# A fitted model's guesses for known or invented materials (not first-principles results)

With ML-DFT-r2SCAN, we obtain for the InP(110)–Ta₃B₄ interface an interface energy of 1.62 J/m².
With ML-DFT-r2SCAN, we obtain for the InAlAs₂(110)–AuGa interface an interface energy of 0.59 J/m².
Calculations on ScIn3 on 4H-SiC(0001) with ML-DFT-r2SCAN yield an interface energy of 1.30 J/m².
With ML-DFT-r2SCAN, we obtain for Mo3Ge on O-terminated diamond(001) an interface energy of -1.48 J/m².
Calculations on the InGaAs₂(110)–NbAu₂ interface with ML-DFT-r2SCAN yield an interface energy of 0.99 J/m².
With ML-DFT-r2SCAN, we obtain for the Ge(111)–Ti₂N interface an interface energy of 1.03 J/m².
Calculations on the diamond(110)–Be interface with ML-DFT-r2SCAN yield an interface energy of 3.65 J/m².
With ML-DFT-r2SCAN, we obtain for the SiGe(001)–RhSn₂ interface an interface energy of 0.74 J/m².
With ML-DFT-r2SCAN, we obtain for the InGaAs₂(001)–LaIr₅ interface an interface energy of -0.51 J/m².
Calculations on WRh3 on In2AsP(110) with ML-DFT-r2SCAN yield an interface energy of 0.52 J/m².
Calculations on VB2 on AlGaN2(10-10) with ML-DFT-r2SCAN yield an interface energy of 2.20 J/m².
With ML-DFT-r2SCAN, we obtain for the c-BN(110)–ScSe interface an interface energy of 2.59 J/m².